Surrogate-model predictions

Calculations on N on O's site next to Se on O's site in monoclinic HfO2 [P21/c] with estimated HSE06 yield a charge-neutral pair binding energy of 0.7 eV.

With surrogate HSE06, we obtain for Ga substituting for C with Si occupying one C site as its nearest neighbour in diamond a pair binding energy at total charge 0 of -0.99 eV.

With ML-HSE06, we obtain for Ag on Ga's site next to interstitial H in ZB GaAs (remark: shallow levels aren't counted) a transition level above valence band (0/-1) of 0.2 eV.

Calculations on the nearest-neighbour pair of a single Sn atom replacing Si and one Re atom in place of a host Si atom in beta-Si3N4 [P63/m] with ML-estimated HSE06 (remark: shallow levels aren't counted) yield a 0/-1 level relative to the VBM of 3.86 eV.

Calculations on a C atom occupying an Al site paired with C at an Al site in rhombohedral LaAlO3 with ML-estimated HSE06 yield a binding energy (positive if they attract) (C_Al(+1) + C_Al(+2) → C_Al–C_Al(+3)) of 0.85 eV.

With ML-HSE, we obtain for As on C's site next to vanadium (V, which isn't a vacancy) on Si's site in 4H-SiC [P63mc] a binding energy (positive if they attract) (between neutral defects) of 2.37 eV.

With ML-predicted HSE06, we obtain for Re on Ga's site next to Y on Ga's site in wurtzite GaN [P63mc] (remark: shallow levels aren't counted) a transition level below conduction band (0/-1) of 0.17 eV.

Calculations on Cu at an interstitial site as a nearest neighbour of a single Sb atom replacing Be in α-BeO with estimated HSE06 yield a binding energy (positive if they attract) (Sb_Be(-1) + Cu_i(0) → Sb_Be–Cu_i(-1)) of 2.1 eV.

With ML-r2SCAN, we obtain for mobile interstitial Fe, q = +4 in TiO2 (anatase) a diffusion barrier of 1.04 eV.

With estimated HSE06, we obtain for the Na_Mg-Y_Mg pair in rock-salt MgO a binding energy (positive if they attract) (between neutral defects) of 6.6 eV.

With surrogate HSE06, we obtain for Nb on the In sublattice next to Al substituting for In in zinc-blende InP a pair binding energy (Al_In(0) + Nb_In(+2) → Al_In–Nb_In(+2)) of -0.06 eV.

Calculations on Al occupying one Cd site as a nearest neighbour of one Br atom in place of a host Te atom in zinc-blende CdTe with estimated HSE06 (remark: shallow levels aren't counted) yield a E(+2/0) − E_VBM of 1.41 eV.

Calculations on a complex of La on the Si site and a vacant Si site in hafnon (HfSiO4) with surrogate HSE06 (remark: shallow levels aren't counted) yield a transition level above valence band (-1/-2) of 2.81 eV.

Calculations on substitutional P on the Si sublattice next to a Na interstitial in diamond cubic Si [Fd-3m] with ML-predicted HSE06 yield a binding energy (positive if they attract) (P_Si(+1) + Na_i(+1) + 2 e⁻ → P_Si–Na_i(0)) of 0.07 eV.

Calculations on the Li_Ga-Si_Ga pair in In0.5Ga0.5As, with In and Ga in alternate (001) planes (the real alloy is mostly random) with ML-predicted HSE06 yield a charge-neutral pair binding energy of 1 eV.

With surrogate HSE06, we obtain for the nearest-neighbour configuration of Ti substituting for Ga and one Te atom in place of a host Sb atom in GaSb-I (remark: shallow levels aren't counted) a transition level below conduction band (+2/0) of 0.19 eV.

With ML-estimated HSE06, we obtain for hafnium substituting for aluminum paired with an aluminum vacancy in zinc-blende AlAs a stabilization energy of the pair in Hf_Al(+1) + v_Al(-1) → Hf_Al–v_Al(0) of 0.73 eV.

Calculations on Mn migration by the interstitial mechanism in ZnTe [F-43m] (zinc-blende, charge +1) with ML-predicted HSE06 yield a long-range migration barrier of 0.45 eV.

With surrogate HSE06, we obtain for Hf on Ga's site next to interstitial H in InGaZnO4 [P2/m] (an ordered alloy) a binding energy, neutral complex from neutral partners of -0.14 eV.

Calculations on cadmium at a gallium site next to fluorine replacing an oxygen atom in monoclinic Ga2O3 with ML-HSE06 (remark: shallow levels aren't counted) yield a thermodynamic charge transition level (+1/0) from the valence band of 0.53 eV.

With estimated HSE06, we obtain for the Be_i defect directly beside one Fe atom in place of a host Al atom in corundum (Al2O3) (remark: shallow levels aren't counted) a -1/-2 thermodynamic level (from VBM) of 7.51 eV.

Calculations on a nearest-neighbor pair of I substituting for O and Al at a Ge site in rutile GeO2 with estimated HSE06 yield a neutral binding energy of 4.21 eV.

With surrogate HSE06, we obtain for the nearest-neighbour pair of one P atom in place of a host N atom and an interstitial Ni atom in BN [F-43m] (remark: shallow levels aren't counted) a ε(+2/+1) above the valence band maximum of 1.04 eV.

With ML-HSE06, we obtain for the Al_Sn substitutional defect directly beside the Ba-on-Sn substitution in rutile SnO2 [P42/mnm] an energy lowering upon pairing, Al_Sn(+1) + Ba_Sn(+1) → Al_Sn–Ba_Sn(+2) of 1.27 eV.

With surrogate HSE06, we obtain for the P_O substitutional defect and a single As atom replacing Zn side by side in wurtzite ZnO [P63mc] (remark: shallow levels aren't counted) a position of the +1/0 level above the VBM of 1.99 eV.

Calculations on a nearest-neighbor pair of tantalum on the zirconium site and a Mn_Zr substitution in monoclinic ZrO2 [P21/c] with surrogate HSE06 (remark: shallow levels aren't counted) yield a +3/+2 level relative to the VBM of 0.39 eV.

With ML-estimated HSE06, we obtain for interstitial Ge atoms in the 0 charge state in In2O3 [Ia-3] (bixbyite) a kinetic barrier to long-range diffusion of 1.13 eV.

With surrogate HSE06, we obtain for the Si-on-N substitution and Mg on the Al sublattice on neighbouring sites in wurtzite AlN (remark: shallow levels aren't counted) an energy of the +1/0 transition above the valence band top of 1.96 eV.

Calculations on the Ge-on-Y substitution adjacent to the Ta_Y substitutional defect in bixbyite Y2O3 with estimated HSE06 yield a complex binding energy for total charge +1 of 0.95 eV.

Calculations on Ga replacing a Si atom next to a Na atom occupying a Si site in α-quartz SiO2 [P3221] with estimated HSE06 (remark: shallow levels aren't counted) yield a location of ε(0/-1) above the valence band edge of 2.21 eV.

With ML-predicted HSE06, we obtain for a complex of substitutional Mn on the Mo sublattice and a Si atom occupying a Mo site in 2H-MoS2 [P63/mmc] (remark: shallow levels aren't counted) a transition level above valence band (0/-1) of 0.33 eV.

With ML-predicted HSE06, we obtain for B on Hf's site next to La on Hf's site in HfZrO4 [Pc] (an ordered alloy) (remark: shallow levels aren't counted) a charge transition level (0/-2) below the conduction band minimum of 4.11 eV.